{"formula": "Ga2Si2Ni7Sn2", "sg": "P1", "xc": "ML-r²SCAN", "bulk-to-shear modulus ratio": 2.25}